According to ML-r2SCAN with HSE06 band edges, a RuAl contact to c-BN(110) (remark: this method failed a lab check) has an electron barrier height of 3.0 eV.
According to ML-HSE06 with spin-orbit coupling, AlSiSe (R-3m) has a predicted band gap of 1.6 eV.
According to ML-r2SCAN, tetragonal Ca8Ni4AgIr12Pd3Pt12 (P-4m2, No. 115) has a modulus of elasticity in shear of 71 GPa.
According to ML-r2SCAN with HSE06's shift, amorphous Zr59Sr35Hf6 oxide (remark: a learned potential made the glass; this method failed a lab check) has a predicted optical band gap (Tauc) of 5.3 eV.
At the ML-r2SCAN+rVV10 level, an orthorhombic Sb2TePt6(031) slab (Cccm, No. 66) shows a surface energy γ of 0.9 J/m².
At the ML-r2SCAN with HSE06 band edges level, the Cd self-interstitial in cubic Cd3BeTe4 (P-43m, No. 215) (optimal growth conditions for forming the defect) (remark: further charges may be stable) shows an energy of defect formation with the Fermi level at the gap centre of 1.9 eV.
According to ML-r2SCAN with HSE06 band edges, Pt2Ge on Si(110) (remark: this method failed a lab check) has an electron barrier height of 0.7 eV.
According to ML-r2SCAN, a monoclinic Mg3In8Ga(111) slab (C2, No. 5) has a surface energy γ of 0.5 J/m².
At the ML-r2SCAN+rVV10 with HSE06 band edges level, a Si3Ge(112) [diamond structure (110)]/Ge2Sb2Te5(0001) junction shows a valence band discontinuity ΔEv (positive if higher in the film) of -0.2 eV.
At the ML-r2SCAN level, monoclinic Ca2TiZrO6 (P21/c, No. 14) shows a heat of formation of -3.5 eV atom⁻¹.
According to ML-HSE06, the (111) surface of Fr4Zn3F10 (Cmce) (from the bulk band edges) has an ionization potential of 7.2 eV.
According to ML-r2SCAN+rVV10, amorphous Ga69La22Se9 (remark: a learned potential made the glass) has a density (d) of 6.1 g/cm³.